rhombohedral Sn₄Pd₂Ni (R3̄m), nickel–palladium anti-site defect pair, charge: 0 by ML-DFT (r2SCAN) → formation energy of a close antisite pair 0.26 eV
rhombohedral Pd₆Ta₇ (R3̄m), tantalum–palladium anti-site defect pair, charge: 0 by ML-DFT (r2SCAN) → formation energy of a close antisite pair 0.55 eV
CuBe4 (R-3m), Cu and Be on each other's sites, charge: 0 by ML-DFT (r2SCAN) → formation energy of a close antisite pair 0.09 eV
orthorhombic GaMgLa₂ (Cmcm), magnesium–lanthanum anti-site defect pair, charge: 0 by ML-DFT (r2SCAN) → formation energy of a close antisite pair 0.82 eV
tetragonal Zn₄Sc₅Y (P4/mmm), yttrium–scandium anti-site defect pair, charge: 0 by ML-DFT (r2SCAN) → formation energy of a close antisite pair 0.04 eV
tetragonal Ca₈As₅S (I4̄), arsenic–sulfur anti-site defect pair, charge: 0 by ML-r²SCAN+rVV10 → formation energy of a close antisite pair 0.14 eV
hexagonal Mo₅Sc₄C₉ (P6₃/mmc), scandium–carbon anti-site defect pair, charge: 0 by ML-DFT (r2SCAN) → formation energy of a close antisite pair 6.26 eV
tetragonal GaZnPt₂Sr (I4̄m2), gallium–zinc anti-site defect pair, charge: 0 by ML-DFT (r2SCAN) → formation energy of a close antisite pair -0.05 eV
triclinic CrNaF₆ (P1̄), sodium–chromium anti-site defect pair, charge: 0 by ML-DFT (r2SCAN) → formation energy of a close antisite pair 3.59 eV
Ni2MgO3 (Pmmn), Ni and Mg on each other's sites, charge: 0 by ML-DFT (r2SCAN) → formation energy of a close antisite pair 0.48 eV
orthorhombic GaZn₃Au₈Ca₂ (C222), calcium–gold anti-site defect pair, charge: 0 by ML-DFT (r2SCAN) → formation energy of a close antisite pair 1.58 eV
orthorhombic Y₂Co₃ (Pnma), cobalt–yttrium anti-site defect pair, charge: 0 by ML-DFT (r2SCAN) → formation energy of a close antisite pair 2.91 eV